Estimates from a network trained on simulations for known or invented materials.

With ML-r²SCAN+U, we obtain for Ni4P2O9 (space group P-3c1) a m*_DOS,h of 10.9 m0.